Estimates, from a fitted model

# ML-estimated hardness [HV]; ML-estimated mean atomic volume [Å³ per atom]; ML-estimated melting point T_m [kelvin]; ML-estimated Debye temperature [K]; ML-estimated thermal conductivity k [W/(m K)]
ZrP2S7 is 179, 24, 1000, 234, 2.2
Li10Ge2S9 is 258, 18.0, 1203, 390, 3.1
BaBi2Se2S2 is 98, 29, 1148, 174, 0.57
Zr0.92Ba0.08O2 is 1184, 12.2, 2503, 538, 3.7
FeRh3P is 450, 13.2, 1511, 328, 11
AlCu2Fe is 338, 12.4, 1238, 371, 41
Ti2Al0.81Sn0.19C is 553, 14.0, 2178, 650, 31
NbMoTaGaW is 705, 16.3, 2110, 346, 17